tetragonal Ca₂YZnSi₄Pd₇ in P4, No. 75; ML-DFT-r2SCAN; shear modulus 40.2 GPa
BaAl3Fe2Sn2 in P4mm; ML-DFT-r2SCAN; bulk modulus 57 GPa
monoclinic Ca₅Y₅Mg₄Ga₄Cu₂ in Pm, No. 6, (20-5) facet; ML-DFT-r2SCAN; surface energy 0.92 J/m2
tetragonal YScZnAg₂Sn₃ in I4/mmm, No. 139; ML-DFT-r2SCAN; plasma frequency 3.88 eV
tetragonal MgCl₂ in P4₂/mnm, No. 136, Cl vacancy (Vac_Cl) diffusion, ion charge: -1, path: the easiest; ML-r2SCAN on a learned potential's paths; migration barrier 0.64 eV
monoclinic Gd₂MgGeO₆ in P2₁/c, No. 14; ML-DFT-HSE06; static permittivity 17.8
cubic Cs₂SnCl₆ in Fm-3m, No. 225; ML-DFT-HSE06; electronic permittivity 2.77
orthorhombic Y₃ThN₄ in Cmmm, No. 65, neutral Vac_N defect, N-rich limit; ML-DFT-r2SCAN; defect formation energy 4.34 eV